Estimated by a model fitted to DFT

## Cu (100)/Mg (10-11) interface
ML-predicted r2SCAN+rVV10 results
work of separation: 2.42 J/m2

## ErAs (100)/Ag2F (01-11) interface
ML-predicted r2SCAN+rVV10 results
work of separation: 1.54 J/m2

## Zr5Te6 (10-10)/MnPd (110) interface
ML-predicted r2SCAN+rVV10 results
work of separation: 1.89 J/m2

## SiO2 (001) [P43212]/KLaO2 (10-14) interface
ML-predicted r2SCAN+rVV10 results
work of separation: 2.25 J/m2

## LaZn (111)/TbHg (110) interface
ML-predicted r2SCAN+rVV10 results
work of separation: 1.98 J/m2

## Co2AlSi2 (11-20)/NbAu2 (10-10) interface
ML-predicted r2SCAN+rVV10 results
work of separation: 4.1 J/m2

## P63/m Ba4Ta2O9(0001) on R-3m KPrO2(0001)
ML-predicted r2SCAN+rVV10 results
work of separation: 1.05 J/m2

## FePt (100)/WSi2 (001) interface
ML-predicted r2SCAN+rVV10 results
work of separation: 4.34 J/m2

## Cu (100)/NdB6 (111) interface
ML-predicted r2SCAN+rVV10 results
work of separation: 2.28 J/m2

## Cu3Au (100)/Ni3Sn4 (001) interface
ML-predicted r2SCAN+rVV10 results
work of separation: 2.62 J/m2

## Nb3Sn (110)/cubic LaAlO3 (110) interface
ML-predicted r2SCAN+rVV10 results
remark: this method failed a lab check: work of separation
work of separation: 2.22 J/m2

## Pt2B (10-10)/CuGaS2 (101) interface
ML-predicted r2SCAN+rVV10 results
remark: this method failed a lab check: work of separation
work of separation: 1.28 J/m2

## GdVO4 (100)/GaSe (0001) [P63/mmc] interface
ML-predicted r2SCAN+rVV10 results
work of separation: 0.33 J/m2

## P-4m2 AlGaAs2(001) [zincblende (100)] on Pnma SrSnO3(101)
ML-predicted r2SCAN+rVV10 results
work of separation: 1.39 J/m2

## Fm-3m Rh(111) on R-3m RbHoSe2(10-14)
ML-predicted r2SCAN+rVV10 results
remark: this method failed a lab check: work of separation
work of separation: 1.55 J/m2

## ZrN (100)/Ca3PN (100) interface
ML-predicted r2SCAN+rVV10 results
remark: this method failed a lab check: work of separation
work of separation: 1.69 J/m2

## Im-3m Fe(111) on R-3m KNdTe2(0001)
ML-predicted r2SCAN+rVV10 results
remark: this method failed a lab check: work of separation
work of separation: 0.25 J/m2

## Al (110)/PtSn2 (111) interface
ML-predicted r2SCAN+rVV10 results
work of separation: 1.5 J/m2

## Pt (111)/Na (100) interface
ML-predicted r2SCAN+rVV10 results
work of separation: 2.05 J/m2

## Cmcm HfSi2(021) on R-3 BiI3(01-12)
ML-predicted r2SCAN+rVV10 results
remark: this method failed a lab check: work of separation
work of separation: 0.62 J/m2

## Ibam V6Si5(110) on Pnma K2SO4(001)
ML-predicted r2SCAN+rVV10 results
remark: this method failed a lab check: work of separation
work of separation: 0.23 J/m2

## Sc (0001)/N-terminated Ta2N (0001) interface
ML-predicted r2SCAN+rVV10 results
remark: this method has passed no lab check, and failed one on pairs that react
work of separation: 4.46 J/m2

## Ag (100)/NiSb2 (101) interface
ML-predicted r2SCAN+rVV10 results
work of separation: 1.6 J/m2

## P6/mmm AlB2(10-11) on P6/mmm TiB2(10-11)
ML-predicted r2SCAN+rVV10 results
work of separation: 4.88 J/m2